Estimated by a model fitted to DFT

Cu2HgSiS4(010)/InBO3(10-14) interface by ML-r2SCAN+rVV10 => work of separation 0.4 J/m²
CaO(100)/BaGeF6(11-20) interface by ML-r2SCAN+rVV10 => work of separation 0.51 J/m²
YF3(010) (β-YF3 type) with a La(111) overlayer by ML-r2SCAN+rVV10 (remark: this method failed a lab check: a work of adhesion's change between two substrates) => work of separation 0.7 J/m²
BaCl2(001)/CaGa2As2(10-14) interface by ML-r2SCAN+rVV10 => work of separation 0.53 J/m²
RuO2(100)/AuSn(0001) interface by ML-r2SCAN+rVV10 => work of separation 1.26 J/m²
LaScO3(001)/CuAlS2(101) interface by ML-r2SCAN+rVV10 => work of separation 1.79 J/m²
Fd-3m Pd13Te3(111) on Cmcm VB(010) by ML-r2SCAN+rVV10 => work of separation 4.45 J/m²
MnIr(110)/Y2C3(100) interface by ML-r2SCAN+rVV10 => work of separation 2.86 J/m²
Ta4AlC3(0001)/CuS2(110) interface by ML-r2SCAN+rVV10 => work of separation 4.34 J/m²
Sn(100)/Bi2Al4O9(100) interface by ML-r2SCAN+rVV10 (remark: this method failed a lab check: work of separation) => work of separation 0.29 J/m²
TbTe(100)/LaRh(001) interface by ML-r2SCAN+rVV10 => work of separation 1.22 J/m²
HoTe(100)/PdCu3(110) interface by ML-r2SCAN+rVV10 => work of separation 2.16 J/m²
CaAg(010)/Be(0001) interface by ML-r2SCAN+rVV10 => work of separation 1.89 J/m²
ZrMo2(100)/tetragonal ZrO2(100) interface by ML-r2SCAN+rVV10 (remark: this method failed a lab check: work of separation) => work of separation 2.38 J/m²
P63/mmc Nb4AlC3(0001) on Pm-3m NdHg(110) by ML-r2SCAN+rVV10 => work of separation 2.75 J/m²
P-31m Ta2N(11-2-1) on Cmc21 Mg2PN3(100) by ML-r2SCAN+rVV10 (remark: this method failed a lab check: work of separation) => work of separation 1.47 J/m²
Na(110)/Ca4As2O(101) interface by ML-r2SCAN+rVV10 (remark: this method failed a lab check: work of separation) => work of separation 0.57 J/m²
P4132 Nb3Al2C(100) on P4/mmm CoPt(001) by ML-r2SCAN+rVV10 => work of separation 4.37 J/m²
LaGa2(0001)/SiC(110) (F-43m) interface by ML-r2SCAN+rVV10 (remark: this method failed a lab check: work of separation) => work of separation 2.65 J/m²
PtGe2(110)/ScB12(110) interface by ML-r2SCAN+rVV10 => work of separation 2.61 J/m²
Mo5Si3(110)/TiNiSn(110) interface by ML-r2SCAN+rVV10 (remark: this method failed a lab check: work of separation) => work of separation 3.72 J/m²
Zr(0001) on LiCl(110) (rock salt structure) by ML-r2SCAN+rVV10 (remark: this method failed a lab check: a work of adhesion's change between two substrates) => work of separation 0.86 J/m²
NbSi2(0001)/hexagonal CdSe(0001)A interface by ML-r2SCAN+rVV10 (remark: this method failed a lab check: work of separation) => work of separation 1.06 J/m²
NiGe(001)/ZnPtF6(01-12) interface by ML-r2SCAN+rVV10 (remark: this method failed a lab check: work of separation) => work of separation 0.94 J/m²